At the ML-r²SCAN level, a TiGa3 contact on GaN (10-10) shows an interface energy of 1.2 J/m².